Output of a DFT surrogate for real and hypothetical materials (not calculations)

Crystal & Space group & Case & Method & Remark & Result \\
\hline
ZnSc$_3$InGa$_4$TiO$_{15}$ & No. 4 & - & ML-DFT-r2SCAN & - & static dielectric constant 17.6 \\
LaPdSiN & No. 129 & (103) surface & ML-DFT-r2SCAN & - & specific surface energy 1.17 J m⁻² \\
MoReTc$_2$ & No. 131 & (201) surface & ML-DFT-r2SCAN & - & specific surface energy 3.05 J m⁻² \\
CaLuF5 & Immm & - & ML-DFT-r2SCAN & - & m$_h$* 4.6 mₑ \\
Sc$_3$Cu$_4$Ge$_4$ & No. 71 & - & ML-DFT-r2SCAN & - & modulus of elasticity in shear 78 GPa \\
ZnInScO$_4$ & No. 63 & - & ML-DFT-r2SCAN & without LO-TO splitting & highest-frequency Γ mode without LO–TO splitting 677 cm^-1 \\
SrTa6O16 & Cm & - & ML-DFT-r2SCAN & - & ε$_∞$ (r2SCAN) 4.87 \\
Ba2Y(CO3)2F3 & Pbcn & S on F's site & ML-DFT-HSE06 & further charges may be stable & (+1/0) defect level above the top of the valence band 2.47 eV \\
PbGa$_2$O$_4$ & No. 62 & - & ML-DFT-r2SCAN & - & static dielectric constant 35.8 \\
Mg$_3$Si$_6$O$_{11}$ & No. 164 & Mg vacancy ($\mathrm{v_{Mg}}$) diffusion, ion charge: 2, path: the easiest & ML-r²SCAN on a learned potential's paths & - & diffusion barrier 1.42 eV \\
NiAl (110)/LiNbO$_3$ (11$\bar{2}$0) interface & - & - & ML-r²SCAN+rVV10 with HSE06 band edges & - & n-type Schottky barrier 0.75 eV \\
LaOF & No. 62 & antisite F on the O sublattice (FO) & ML-r²SCAN+rVV10 with HSE06 band edges & further charges may be stable & (+1/0) defect level above the top of the valence band 5.41 eV \\
amorphous As19Si6Se55Ga20 & - & - & ML-r²SCAN+D3 & a learned potential made the glass & estimated electronic band gap ignoring tail states 1.77 eV \\
PdGeO$_3$ & No. 62 & neutral missing Pd atom (VPd), Pd-rich & ML-DFT-r2SCAN & - & E$_{form}$ 1.84 eV \\
amorphous Al40W30Ti30 oxide & - & - & ML-r²SCAN+rVV10 & a learned potential made the glass & modulus of elasticity 81 GPa \\
ZrSe$_3$ (001) (P2$_1$/m)/GdTaO$_4$ (001) (P2/c) heterojunction & - & - & ML-r²SCAN+rVV10 with HSE06 band edges & 4f levels left out & ΔE$_v$ (ZrSe$_3$ relative to GdTaO$_4$) 2.35 eV \\
FeW2 & P4/mmm & (211) surface & ML-RPBE & - & E$_{ads}$(N) from RPBE -1.79 eV \\
LiAuCl$_4$ & No. 15 & Cl self-interstitial ($\mathrm{Cl_{i}}$) & ML-r²SCAN with HSE06 band edges & further charges may be stable & (+1/0) defect level above the top of the valence band 1.37 eV \\
CdPbBr$_4$ & No. 14 & - & ML-r²SCAN+rVV10 & - & formation energy from the elements -1.04 eV atom⁻¹ \\
Ca$_2$N/monolayer InSe contact & - & - & ML-r²SCAN+rVV10 with HSE06 band edges & this method failed a lab check & n-type Schottky barrier 0.37 eV \\
Ca2BiF & P21/c & Mn on Bi's site, in the growth that favours it most & ML-r²SCAN+rVV10 with HSE06 band edges & further charges may be stable & defect formation energy with E$_F$ halfway between the VBM and CBM 1.63 eV \\
PbZn$_5$S$_6$ & No. 12 & (20$\bar{1}$) surface & ML-r²SCAN+rVV10 & - & specific surface energy 0.49 J m⁻² \\
InGaAs (50% In)/Al$_{0.25}$Ga$_{0.75}$P$_{0.1875}$Sb$_{0.8125}$ heterostructure on a (001) InP substrate & - & - & ML-HSE06 with spin–orbit coupling & this method failed a lab check & ΔE$_c$ (Al$_{0.25}$Ga$_{0.75}$P$_{0.1875}$Sb$_{0.8125}$ relative to In$_{0.5}$Ga$_{0.5}$As) 0.92 eV \\
Nb (110)/ZnAl$_2$O$_4$ (001) interface & - & - & ML-r²SCAN+rVV10 with HSE06 band edges & - & n-type Schottky barrier 1.87 eV \\